Estimated by a model fitted to DFT

[ML-r2SCAN+rVV10] YGe(010)/rhombohedral Al₂O₃(0001) junction (remark: this method failed a lab check: work of separation): work per unit area to separate the interface into two free surfaces = 1.9 J m-2
[ML-r2SCAN+rVV10] P21/m V2O5(001) on R-3 SbI3(0001): work per unit area to separate the interface into two free surfaces = 0.21 J m-2
[ML-r2SCAN+rVV10] I4/mcm TiSb2(101) on P-4m2 Ga2AsP(001) [zincblende (100)] (remark: this method failed a lab check: work of separation): work per unit area to separate the interface into two free surfaces = 1.24 J m-2
[ML-r2SCAN+rVV10] KHgF₃(110)/Li₂Te(110) junction: work per unit area to separate the interface into two free surfaces = 1.6 J m-2
[ML-r2SCAN+rVV10] TaSe₃(001)/Ni₃Ge(110) junction: work per unit area to separate the interface into two free surfaces = 2.5 J m-2
[ML-r2SCAN+rVV10] interface between Ti(0001) and Sn-terminated Ti₂SnC(0001) (remark: this method has passed no lab check, and failed one on pairs that react): reversible work per unit area to separate the interface into two free surfaces = 3.6 J m-2
[ML-r2SCAN+rVV10] Fm-3m YH2(111) on Im-3m Li(111): work per unit area to separate the interface into two free surfaces = 0.9 J m-2
[ML-r2SCAN+rVV10] Sc₃InN(110)/In₄Te₃(010) junction (remark: this method failed a lab check: work of separation): work per unit area to separate the interface into two free surfaces = 1.32 J m-2